Calculated results with some random noise added

- zinc-blende GaAs, Cu on Ga's site next to Te on As's site: approximate HSE06 0/-1 ionization level above the VBM 0.08 eV